Estimates, from a fitted model

Columns: ML-estimated lattice constant c [nm]; ML-estimated formation enthalpy [eV/atom]; ML-estimated Debye θ [K]; ML-estimated rigidity [GPa]
PGeH6N3F6 [R-3m], 1.462 -1.49 330 13
CrCe2CF2 [R3], 1.164 -2.23 330 46
HfS0.2Se1.8 [P-3m1], 0.790 -1.51 200 25
Fe0.54Co0.46Pt [P4/mmm], 0.3776 -0.22 310 90
BaAl4Ir2 [P4/ncc], 0.861 -0.75 300 48
I2 La2 S1 [R-3m], 2.572 -1.96 150 12
LiYS2 [R-3m], 1.806 -2.13 350 31
Pr<sub>2</sub>Si<sub>2.3</sub>Al<sub>0.7</sub>O<sub>3.5</sub>N<sub>3.5</sub> [P-42<sub>1</sub>m], 0.523 -2.50 530 74
Tm-Pd-Al compound TmPdAl<sub>3</sub> [I4/mmm], 1.372 -0.73 370 58
Yb-Zn compound Yb<sub>4</sub>Zn<sub>3</sub> [R3c], 0.977 -0.31 170 17
SrNi<sub>9</sub>Si<sub>4</sub> (strontium nickel silicide) [I4/mcm], 0.899 -0.50 410 72
NdAgBeAs<sub>2</sub> (neodymium silver beryllium arsenide) [P-3m1], 0.640 -0.75 290 43
LiNdCr2H2O9 [P3121], 0.976 -2.05 340 21